Machine-learning estimates, not calculations

Compound & Theory & Remark & Work of separation [J/m²] \\
\hline
copper zinc germanium sulfide (110) (I-42m)/Gd3NbO7 (100) (Cmcm) interface & ML-predicted r2SCAN+rVV10 & - & 1.4 \\
W(110) (Im$\bar{3}$m) on cubic PbTe(110) & ML-predicted r2SCAN+rVV10 & this method failed a lab check: work of separation & 1.9 \\